Estimated by a model fitted to DFT

{"formula": "TiO2", "sg": "I41/amd", "case": "Au migration by the interstitial mechanism, anatase, charge +2", "xc": "ML-estimated r²SCAN", "migration barrier [eV]": 1.25}
{"formula": "4H-carborundum", "sg": "P6₃mc", "case": "vacancy-assisted diffusion of substitutional Mo on C sites, charge state 0", "xc": "estimated r²SCAN", "migration barrier [eV]": 5}
{"formula": "GeO2", "sg": "P3121", "case": "C migration by the interstitial mechanism, α-quartz, charge +4", "xc": "surrogate r²SCAN", "migration barrier [eV]": 1.2}
{"formula": "zinc telluride", "case": "vacancy-assisted diffusion of substitutional Si on Zn sites, charge state -2", "xc": "ML-estimated r²SCAN", "migration barrier [eV]": 1.64}
{"formula": "aluminium arsenide", "case": "vacancy-assisted diffusion of substitutional C on As sites, charge state -2", "xc": "ML-predicted r²SCAN", "migration barrier [eV]": 2.61}
{"formula": "germanium", "case": "W diffusing interstitially, charge state +2", "xc": "ML-HSE", "migration barrier [eV]": 1.22}
{"formula": "aluminium nitride", "case": "I diffusing interstitially, charge state -1", "xc": "ML-predicted r²SCAN", "migration barrier [eV]": 1.28}
{"formula": "bulk 2H-moly disulfide", "sg": "P6₃/mmc", "case": "Sb diffusing interstitially, charge state -1", "xc": "surrogate HSE", "migration barrier [eV]": 0.86}